Zn₁₁AgHf (space group C2/m) | ML-r2SCAN meta-GGA | estimated bandgap energy 0.00 eV
Ag2Sn2Ge3S8O (space group P-1) | ML-HSE06 hybrid DFT | estimated bandgap energy 2.40 eV
a-Al₂O₃ covered by crystalline Zr₃NbC₄, interfacial oxygen 4.5 nm⁻² | ML-r2SCAN meta-GGA (remark: a learned potential made the glass; this method failed a lab check) | effective metal work function 3.70 eV
SbPO₅ (space group P2₁2₁2₁) | ML-r2SCAN+rVV10 | static dielectric constant 6.8
Fe₃H₂(201) surface (space group P4/mbm) | ML-RPBE | NH₂ adsorption energy (RPBE) -0.22 eV
CsKAgNbS4 (space group C2/c), Ni on Ag's site | ML-HSE06 hybrid DFT (remark: further charges may be stable) | ε(1+/0) − Ev 0.76 eV
a-N₅₇Fe₃₃H₁₀ (density 2.984 g/cm³) | ML-r2SCAN meta-GGA (remark: a learned potential made the glass) | static dielectric constant 15.0
Sr9Bi2Te6 (space group P-3m1), neutral Te vacancy, Te-rich | ML-r2SCAN+rVV10 | ΔEf 4.55 eV
TaSe₂/monolayer GaS | ML-r2SCAN+rVV10 | work of separation without relaxation 0.25 J/m2
HfThO₄ (space group I4₁/a) | ML-r2SCAN and HSE06 | optical dielectric constant 4.20
AlZr₄C₃ (space group P6₃/mmc), neutral V_Al, Al-rich | ML-r2SCAN meta-GGA | ΔEf 2.44 eV
RaHCl (space group P4/nmm) | ML-HSE06 hybrid DFT | estimated bandgap energy 4.47 eV